crystal  method  remark  formation energy [eV atom⁻¹]
glassy Ge₂₉Si₂₂Sb₁₈Te₃₁ (at.%)  ML-r2SCAN+rVV10  a learned potential made the glass  0.10
glassy Bi₈₀Ge₇Se₁₃ (at.%)  ML-r2SCAN+rVV10  a learned potential made the glass  -0.01
glassy (Al₂O₃)₀.₃₄₃(SiO₂)₀.₅₀₇(B₂O₃)₀.₀₈₂(Y₂O₃)₀.₀₆₇  ML-r2SCAN+rVV10  a learned potential made the glass  -3.10
amorphous Al52Mg33Si15 oxide  ML-r2SCAN+rVV10  a learned potential made the glass  -3.11
melt-quenched amorphous Mg₉₂Ag₈ (at.%)  ML-r2SCAN+rVV10  a learned potential made the glass  0.03
glassy Sb₄B₂₃Se₇₃ (at.%)  ML-r2SCAN+rVV10  a learned potential made the glass  -0.20
glassy (SiO₂)₀.₅₇(SnO₂)₀.₂₆(ZnO)₀.₁₇  ML-r2SCAN+rVV10  a learned potential made the glass  -2.41
amorphous Si87Ni13 at 2.475 g/cm³  ML-r2SCAN+rVV10  a learned potential made the glass  0.17